## Sc2TaCoC (P4/mmm)
ML-r²SCAN results
absorption cross section per unit volume of a small sphere in water from 700 to 1350 nm: 5.47 μm²/μm³

## W2CaIr5 (Amm2)
ML-r²SCAN results
absorption cross section per unit volume of a small sphere in water from 700 to 1350 nm: 3.69 μm²/μm³

## PdAl3 (R-3m)
ML-r²SCAN results
absorption cross section per unit volume of a small sphere in water from 700 to 1350 nm: 3.58 μm²/μm³

## CaIrPt4 (Cmcm)
ML-r²SCAN results
absorption cross section per unit volume of a small sphere in water from 700 to 1350 nm: 3.35 μm²/μm³

## Ag2SbS4 (P-42m)
ML-r²SCAN+rVV10 results
absorption cross section per unit volume of a small sphere in water from 700 to 1350 nm: 12.2 μm²/μm³

## ordered Hf0.8Zr0.2Cr (P4/mmm)
ML-r²SCAN results
absorption cross section per unit volume of a small sphere in water from 700 to 1350 nm: 6.51 μm²/μm³

## MnCuGe (P-62m)
ML-r²SCAN results
absorption cross section per unit volume of a small sphere in water from 700 to 1350 nm: 4.73 μm²/μm³

## Ni6Ag5Te (Immm)
ML-r²SCAN results
absorption cross section per unit volume of a small sphere in water from 700 to 1350 nm: 5.09 μm²/μm³

## Sr2Cu3Au2 (C2/m)
ML-r²SCAN results
absorption cross section per unit volume of a small sphere in water from 700 to 1350 nm: 6.05 μm²/μm³

## Sc3Al3SiNiGe (P-1)
ML-r²SCAN results
absorption cross section per unit volume of a small sphere in water from 700 to 1350 nm: 4.79 μm²/μm³

## Hf2W3Re (R-3m)
ML-r²SCAN results
absorption cross section per unit volume of a small sphere in water from 700 to 1350 nm: 3.33 μm²/μm³

## Pt2HfRh3 (P4/mmm)
ML-r²SCAN results
absorption cross section per unit volume of a small sphere in water from 700 to 1350 nm: 3.18 μm²/μm³

## RhPdCu (P3m1)
ML-r²SCAN results
absorption cross section per unit volume of a small sphere in water from 700 to 1350 nm: 2.57 μm²/μm³

## Sr2HSb2 (C2/m)
ML-r²SCAN+rVV10 results
absorption cross section per unit volume of a small sphere in water from 700 to 1350 nm: 3.27 μm²/μm³

## ZrCuNi (P63/mmc)
ML-r²SCAN results
absorption cross section per unit volume of a small sphere in water from 700 to 1350 nm: 5.09 μm²/μm³

## SrMgCo (C2/m)
ML-r²SCAN results
absorption cross section per unit volume of a small sphere in water from 700 to 1350 nm: 7.02 μm²/μm³